Estimates for ideal, clean interfaces

CuS2(110) [Pa-3]/BiFeO3(11-20) [R3c] interface by ML-predicted r2SCAN+rVV10 (remark: this method failed a lab check: work of separation) → work of separation 1.14 J/m²
Fm-3m PbTe(111) on P-3m1 La2O2S(0001) by ML-predicted r2SCAN+rVV10 → work of separation 0.32 J/m²
RuAl(110) [Pm-3m]/MoN(10-10) [P63mc] interface by ML-predicted r2SCAN+rVV10 → work of separation 3.98 J/m²
ScB12(110) [Fm-3m]/Cu3VS4(110) [P-43m] interface by ML-predicted r2SCAN+rVV10 (remark: this method failed a lab check: work of separation) → work of separation 1.77 J/m²
MoO2(10-1) [P21/c]/Ta2C(01-11) [P-3m1] interface by ML-predicted r2SCAN+rVV10 → work of separation 3.03 J/m²
Re(0001) [P63/mmc]/NdB6(111) [Pm-3m] interface by ML-predicted r2SCAN+rVV10 → work of separation 3.26 J/m²
R-3m Pt2Te3(0001) on Im-3m V(110) by ML-predicted r2SCAN+rVV10 → work of separation 2.2 J/m²
Cu3Au(100) [Pm-3m]/Sr3Sn2O7(100) [Cmcm] interface by ML-predicted r2SCAN+rVV10 (remark: this method failed a lab check: work of separation) → work of separation 1.04 J/m²
ZrGe2(001) [Cmcm]/Tb2O2Te(102) [I4/mmm] interface by ML-predicted r2SCAN+rVV10 (remark: this method failed a lab check: work of separation) → work of separation 1.15 J/m²
Tl(10-10) [P63/mmc]/Ac(100) [Fm-3m] interface by ML-predicted r2SCAN+rVV10 → work of separation 1.48 J/m²
Pm-3m YbHg(111) on Pm-3m PrB6(111) by ML-predicted r2SCAN+rVV10 → work of separation 1.6 J/m²
Cu2CdSnTe4(001) [I-42m]/CaHBr(001) [P4/nmm] interface by ML-predicted r2SCAN+rVV10 → work of separation 0.17 J/m²
PaN(100) [Fm-3m]/ScSe(100) [Fm-3m] interface by ML-predicted r2SCAN+rVV10 → work of separation 1.2 J/m²
SrSn2As2(0001) [R-3m]/Y2BiO2(101) [I4/mmm] interface by ML-predicted r2SCAN+rVV10 → work of separation 0.62 J/m²
BaSnO3(100) [Pm-3m]/Sr3P4(100) [Fdd2] interface by ML-predicted r2SCAN+rVV10 → work of separation 2.04 J/m²
Fm-3m Pd(111) on P-3m1 CaCd2Sb2(10-11) by ML-predicted r2SCAN+rVV10 (remark: this method failed a lab check: work of separation) → work of separation 2.32 J/m²
rock salt-type MgO(001)/Sr(111) interface by ML-predicted r2SCAN+rVV10 (remark: this method failed a lab check: a work of adhesion's change between two substrates) → work of separation 0.27 J/m²
TiSi2(111) [Fddd]/Bi2Te2Se(0001) [R-3m] interface by ML-predicted r2SCAN+rVV10 (remark: this method failed a lab check: work of separation) → work of separation 0.46 J/m²
BaSnO3(110) [Pm-3m]/InGaZnO4(11-20) [R3m] interface by ML-predicted r2SCAN+rVV10 → work of separation 1.53 J/m²
Ti3AlC(111) [Pm-3m]/CaNb2O4(010) [Pbcm] interface by ML-predicted r2SCAN+rVV10 (remark: this method failed a lab check: work of separation) → work of separation 1.62 J/m²
NdPt2(110) [Fd-3m]/InGaP2(112) [P-4m2] [zincblende (110)] interface by ML-predicted r2SCAN+rVV10 (remark: this method failed a lab check: work of separation) → work of separation 2.17 J/m²
Ir3Si4(100) [Pnma]/YPd3(100) [Pm-3m] interface by ML-predicted r2SCAN+rVV10 → work of separation 4.03 J/m²
CuInSe2(101) [I-42d]/CaPtO3(010) [Cmcm] interface by ML-predicted r2SCAN+rVV10 → work of separation 1.17 J/m²
calcium hexaboride-type LaB6(111)/Pb(111) interface by ML-predicted r2SCAN+rVV10 (remark: this method has passed no lab check, and failed one on pairs that react) → work of separation 0.81 J/m²
Im-3m W(110) on Fm-3m TbN(100) by ML-predicted r2SCAN+rVV10 (remark: this method failed a lab check: work of separation) → work of separation 2.55 J/m²
LiNbO3(11-20) [R3c]/PrBr3(11-20) [P63/m] interface by ML-predicted r2SCAN+rVV10 → work of separation 0.43 J/m²
La(111) [Fm-3m]/Fe(110) [Im-3m] interface by ML-predicted r2SCAN+rVV10 → work of separation 3.15 J/m²
Fm-3m MgO(100) on F-43m YPtSb(100) by ML-predicted r2SCAN+rVV10 → work of separation 0.68 J/m²
P21/c Ca3WO6(001) on P21/c La2Si2O7(001) by ML-predicted r2SCAN+rVV10 → work of separation 1.23 J/m²
ruthenium diboride-type OsB2(210)/Ni(001) interface by ML-predicted r2SCAN+rVV10 (remark: this method has passed no lab check, and failed one on pairs that react) → work of separation 3.91 J/m²
BP(110) [F-43m]/Xe(110) [Fm-3m] interface by ML-predicted r2SCAN+rVV10 → work of separation 0.18 J/m²
Co(111) [Fm-3m]/Ni3Sn4(001) [C2/m] interface by ML-predicted r2SCAN+rVV10 → work of separation 2.9 J/m²